crystal, symmetry, system, functional, remark, result
zinc-blende BeTe (100)/cubic Cu3TaS4 (100) interface, -, -, ML-r²SCAN+rVV10, this method failed a lab check, work of separation 1.00 J/m²
cubic Mo4BS8, F-43m, (100) slab, an ML model of the study of adsorption in HSE06 (starting from r²SCAN+rVV10's structures), -, adsorption energy of O by HSE06 1.10 eV